Estimates, from a fitted model

# ML-estimated bulk modulus B [GPa]; ML-estimated total thermal conductivity [W/(cm K)]; ML-estimated enthalpy of formation [eV/atom]
Bi₁.₉₃Sb₀.₀₇Te₃ 34.8 0.0135 -0.16
RbCsO 21.7 0.0103 -1.21
Li₂BS₃ 24.8 0.0309 -1.02
Nb4Ni3Se9 73 0.0165 -0.80
CsSiTe₃ 12.5 0.0065 -0.61
Cd₀.₉₉₆Fe₀.₀₀₃Mg₀.₀₀₁CO₃ 100 0.0362 -1.55
MnGeP₂ 70 0.132 -0.26
DyGa3(BO3)4 179 0.0466 -2.71
YOI 37.8 0.0353 -3.02
W₃Al₂C 258 0.075 -0.13
Au₀.₆Ni₀.₄Te₂ 49.5 0.0124 -0.12
Dy₂S₇Sn₂ (Fd3̄m, No. 227) 76 0.0098 -1.36
TiFO (Pmmn, No. 59) 106 0.0368 -3.38
Mn₃Al₂Ge₃O₁₂ 172 0.0392 -2.44
Sn₅Ni₆ 131 0.288 -0.29
Ru₂K₄Cl₁₀O 17.4 0.0075 -1.50
Co₂W 277 0.191 -0.02
CuMn₀.₀₁Fe₀.₉₉O₂ 152 0.068 -1.33
Sr₁.₈₅Ca₀.₁₅Si₅N₈ 156 0.072 -1.40
CrYSb₃ 79 0.085 -0.56
Sr₀.₃Fe₀.₇O 102 0.0334 -1.95
CoVS₄ (P4₂/mnm, No. 136) 66 0.0457 -0.71
V₀.₈₁Cr₀.₁₉ 167 0.334 -0.03
Mn₂KO₆ 42.7 0.0253 -1.56
Sn₇Ta₃ 100 0.063 -0.11
B₄FeH₃O₉ (P1̄, No. 2) 71 0.0472 -2.08
Mg2CeNiO6 150 0.0425 -2.60